# Approximate values from a learned model for possibly hypothetical materials (not first-principles results)

When an As vacancy (V_{As}) in chalcopyrite As2BeGe is calculated with ML-r2SCAN with HSE06 band edges (remark: further charges may be stable), the transition level ε(0/-) measured from the VBM is 0.63 eV.
When NiTa on amorphous Al2O3 with 4.5 O/nm² between them is calculated with ML-DFT (r2SCAN) (remark: a learned potential made the glass), the work per unit area to separate the interface without relaxation is 2.43 J m-2.